ML-DFT-r2SCAN predicts that VNb4Hf (P-3m1, trigonal) has an imaginary part of the interband dielectric function at 0.75 eV of 75. ML-DFT-r2SCAN gives ZrMnS3 (P21/m, monoclinic) (at 300 K) an ω at 50% κ_ph accumulation of 55.7 cm⁻¹. ML-r2SCAN+rVV10 gives the C49 ZrSi2(010)/rhombohedral YOF(0001) interface a dipole-induced potential shift at the interface of 1.05 eV. ML-r2SCAN+rVV10 gives the α-MoGe2(101)/triclinic Ca2V2O7(001) interface a dipole-induced potential shift at the interface of 0.69 eV. ML-DFT-r2SCAN predicts that Ti6Mg5Zn (Cmmm) has a N(E_F) of 0.448 per eV per atom. ML-r2SCAN+rVV10 gives C32H40N2O4 (P1, triclinic) a predicted direct band gap deformation potential ∂E_g,dir/∂ln V of 0.63 eV. ML-DFT-r2SCAN predicts that MnRaO3 (I-4m2, tetragonal) has a magnetic transition temperature from mean-field theory (MFT) of 380 K. ML-DFT-r2SCAN gives Zr3Te (P6322, hexagonal) a θ_D (from mean phonon frequency) of 276 K. ML-DFT-r2SCAN gives PdCa5B2 (I4/mcm, tetragonal) a bulk modulus −V(∂P/∂V) of 37 GPa. ML-r2SCAN+rVV10 gives Na3KSi2Se6 (P2/c, monoclinic) an energy separation to the next conduction band of 0.20 eV. ML-DFT-r2SCAN gives ordered Zr0.25Ti0.75As (P3m1, trigonal) a 13 component of the elastic stiffness tensor in Voigt notation of 93 GPa. ML-DFT-r2SCAN predicts that Ta5Ir3 (P4/mmm) has a FM stabilisation energy against the most favourable competing order of -2 meV per magnetic atom.